LaAlN2 (P3121), at 300 K; ML-r²SCAN; lattice thermal conductivity κL 7.4 W/m·K
KTlZn₂Cl₈ (Cm, no. 8), T = 300 K; ML-r²SCAN+rVV10; lattice thermal conductivity κL 0.44 W/m·K
AlSi3N5 (P21/c), at 300 K; ML-r²SCAN; lattice thermal conductivity κL 59 W/m·K
Sc6CrO12 (R-3), at 300 K; ML-r²SCAN; lattice thermal conductivity κL 3.26 W/m·K
Zn₃As₂ (Ia-3, no. 206), T = 300 K; ML-r²SCAN; lattice thermal conductivity κL 1.15 W/m·K
Co₂AlO₄ (Imma, no. 74), T = 300 K; ML-r²SCAN+U; lattice thermal conductivity κL 45 W/m·K
TlDyO₂ (R-3m, no. 166), T = 300 K; ML-r²SCAN+rVV10; lattice thermal conductivity κL 5.1 W/m·K
Ba2CaHf2TiS9 (P1), at 300 K; ML-r²SCAN+rVV10; lattice thermal conductivity κL 1.00 W/m·K